Machine-learned estimates follow: all values approximate what the named method would give, and none is a calculation or measurement. Some random noise has been added.

Entry for a layer of Ir(111) on a substrate of SrF2(110) (fluorite structure) with 1/4 ML of O sandwiched between them (remark: this method failed a lab check: a work of adhesion's change between two substrates): ML-r2SCAN+rVV10 interfacial work of separation = 0.3 J/m2.
What does ML-r2SCAN give for the relaxed work of separation of the Sb(0001)/Sc2O3(110) (bixbyite structure) interface after the addition of Cl impurities at 2.9e14 cm⁻² (remark: not checked against measurements)? 0.2 J/m².
Q: What is the ML-r2SCAN relaxed film-substrate work of separation for SiO2(101) (α-cristobalite structure) covered first with Al impurities at 4.9e14 cm⁻² and then with Cu(001) (remark: not checked against measurements)? A: 0.02 J/m2.
Within the ML-r2SCAN+rVV10 approximation, the interfacial work of separation for Nb(110) on S-ended 211 MAX-type Ti2SC(0001) with 2/3 ML of S between them (remark: this method has passed no lab check, and failed one on pairs that react) takes the value 0.51 J/m2.
Within the ML-r2SCAN+rVV10 approximation, the relaxed separation work for In(101)/MnP-type NiSi(011) with Al at 8.1 atoms per nm² between film and substrate (remark: this method has passed no lab check, and failed one on pairs that react) takes the value 1.5 J/m2.
Note on the Cu(001)/aluminium diboride-type MgB2(10-11) boundary decorated with P at 6.2 atoms per nm² (remark: not checked against measurements): work of adhesion (energy per area to part the interface into relaxed surfaces, leaving the impurity where the energy is lower) with ML-r2SCAN is about 1.95 J/m².
For Pt3Sn(111)/PbO(001) (litharge structure) with 3.2 atoms/nm² of B between film and substrate (remark: not checked against measurements), the work of separation after relaxation at the ML-r2SCAN level of theory is 0.1 J/m².
ML-r2SCAN+rVV10 puts the impurity-modified work of separation for the Nb(110)/Ru-ended caesium chloride-type RuSi(111) boundary decorated with H impurities at 1.0e15 cm⁻² (remark: this method has passed no lab check, and failed one on pairs that react) at 3.22 J/m2.
Our ML-r2SCAN estimate of the work of separation (relaxed separated slabs minus the joined interface, per unit area, with the impurity on its preferred side) for TiAl(101) deposited over a sheet density of 9.8e14 N atoms per cm² on Ti-ended Mn5Si3-type Ti5Si3(10-11) (remark: not checked against measurements) is 2.65 J/m2.
Going by ML-r2SCAN+rVV10, the work of separation (relaxed, with the impurity staying on whichever surface gives the lower energy) for Rh(001) in contact with zircon-type ZrSiO4(101) across an interface containing Mn at 0.69 monolayer coverage (remark: this method failed a lab check: a work of adhesion's change between two substrates) should be 2.64 J/m².
Our ML-r2SCAN+rVV10 estimate of the separation energy per unit area (after relaxation, impurity kept on the side that minimizes the energy) for an interface holding H at a coverage of 0.47 ML between Co(0001) and X2 oxyorthosilicate-type Y2SiO5(001) (remark: this method failed a lab check: a work of adhesion's change between two substrates) is 0.70 J/m2.
The short answer is that the ML-r2SCAN relaxed work of separation (cost per unit area of detaching the film, with the impurity on the more favourable face) for the CuAu(101)/Hf-ended HfB2(0001) (aluminium diboride structure) interface with 11.8 atoms/nm² of N (remark: not checked against measurements) is 1.3 J/m2.
For the impurity-modified work of separation for the Tl(0001)/W2C(101) (ζ-Fe2N structure) boundary decorated with 1.15 ML of Ti (remark: not checked against measurements), the ML-r2SCAN value is 1.9 J/m².
The ML-r2SCAN result for the relaxed interfacial work of separation of Pd(111)/Ta2C(01-12) (anti-CdI2 structure) with an amount of P equivalent to 1/3 ML between film and substrate (remark: not checked against measurements) is about 3.2 J/m2.
Density functional theory with ML-r2SCAN puts the interfacial work of separation for Cd(0001) on tetragonal zirconia-type HfO2(001) with 1/4 ML of C where the two meet (remark: not checked against measurements) at 0.1 J/m2.
With ML-r2SCAN+rVV10, the interfacial work of separation for a layer of Sn(100) on a substrate of CoSi2(111) (fluorite structure) with an amount of F equivalent to 0.83 ML sandwiched between them (remark: this method has passed no lab check, and failed one on pairs that react) is 0.44 J/m².
Evaluating the work of adhesion (energy per area to part the interface into relaxed surfaces, leaving the impurity where the energy is lower) for the interface between Pt(001) and α-cristobalite-type SiO2(111) containing Zr at a coverage of 1.07 ML (remark: not checked against measurements) with ML-r2SCAN gives 1.5 J/m².
Within ML-r2SCAN+rVV10, the relaxed work of separation (cost per unit area of detaching the film, with the impurity on the more favourable face) for a film of Rh(001) on La2SiO5(-101) (X1 oxyorthosilicate structure) with 7.6e14 atoms/cm² of Ti at the interface (remark: this method failed a lab check: a work of adhesion's change between two substrates) comes to 2.0 J/m².
